AlP/Ge on a (001) GaAs substrate by ML-HSE06 + SOC (remark: this method failed a lab check) → E_c(Ge) - E_c(AlP) 0.43 eV
AlSb/AlAs0.3125Sb0.6875 on InP(110) by ML-HSE06 + SOC (remark: this method failed a lab check) → E_c(AlAs0.3125Sb0.6875) - E_c(AlSb) 0.06 eV
GaN/In0.3125Al0.4375Ga0.25N on a (0001) In0.0625Ga0.9375N substrate by ML-HSE06 + SOC (remark: this method failed a lab check) → E_c(In0.3125Al0.4375Ga0.25N) - E_c(GaN) -0.36 eV
ZnS/In0.6875Ga0.3125As0.25P0.75 on a (110) AlP0.3125Sb0.6875 substrate by ML-HSE06 + SOC (remark: this method failed a lab check) → E_c(In0.6875Ga0.3125As0.25P0.75) - E_c(ZnS) -0.16 eV
CdS/In0.875Ga0.125As0.1875P0.8125 on InP(110) by ML-HSE06 + SOC (remark: this method failed a lab check) → E_c(In0.875Ga0.125As0.1875P0.8125) - E_c(CdS) 0.13 eV
AlP/AlAsP (18.75% P) on a (001) AlP substrate by ML-HSE06 + SOC (remark: this method failed a lab check) → E_c(AlAs0.8125P0.1875) - E_c(AlP) 0.08 eV
Ge/Si0.8125Ge0.1875 on Si(001) by ML-HSE06 + SOC (remark: this method failed a lab check) → E_c(Si0.8125Ge0.1875) - E_c(Ge) -0.34 eV
In0.3125Al0.375Ga0.3125As/Al0.4375Ga0.5625As0.3125P0.6875 on GaAs(001) by ML-HSE06 + SOC (remark: this method failed a lab check) → E_c(Al0.4375Ga0.5625As0.3125P0.6875) - E_c(In0.3125Al0.375Ga0.3125As) -0.01 eV
In0.875Ga0.125P0.4375Sb0.5625/AlAsSb (68.75% Sb) on a (001) InP substrate by ML-HSE06 + SOC (remark: this method failed a lab check) → E_c(AlAs0.3125Sb0.6875) - E_c(In0.875Ga0.125P0.4375Sb0.5625) 0.51 eV
GaAsP (12.5% P)/GaAs on a (110) In0.875Al0.125As substrate by ML-HSE06 + SOC (remark: this method failed a lab check) → E_c(GaAs) - E_c(GaAs0.875P0.125) -0.02 eV
In0.25Ga0.75P/GaAs0.4375P0.5625 on GaAs(110) by ML-HSE06 + SOC (remark: this method failed a lab check) → E_c(GaAs0.4375P0.5625) - E_c(In0.25Ga0.75P) -0.03 eV
InGaAs (31.25% In)/Hg0.25Zn0.75S0.625Se0.375 on a (001) AlAs0.75P0.25 substrate by ML-HSE06 + SOC (remark: this method failed a lab check) → E_c(Hg0.25Zn0.75S0.625Se0.375) - E_c(In0.3125Ga0.6875As) -0.06 eV
In0.0625Ga0.9375As/ZnS0.4375Te0.5625 on In0.125Al0.875As(001) by ML-HSE06 + SOC (remark: this method failed a lab check) → E_c(ZnS0.4375Te0.5625) - E_c(In0.0625Ga0.9375As) 0.62 eV
In0.75Al0.25As0.1875P0.8125/InGaP (81.25% In) on a (001) GaAs substrate by ML-HSE06 + SOC (remark: this method failed a lab check) → E_c(In0.8125Ga0.1875P) - E_c(In0.75Al0.25As0.1875P0.8125) -0.21 eV
InP/Hg0.1875Cd0.8125Se on GaSb(001) by ML-HSE06 + SOC (remark: this method failed a lab check) → E_c(Hg0.1875Cd0.8125Se) - E_c(InP) -0.36 eV
Al0.8125Ga0.1875As0.8125Sb0.1875/In0.4375Al0.4375Ga0.125As on a (001) In0.375Al0.625As substrate by ML-HSE06 + SOC (remark: this method failed a lab check) → E_c(In0.4375Al0.4375Ga0.125As) - E_c(Al0.8125Ga0.1875As0.8125Sb0.1875) -0.31 eV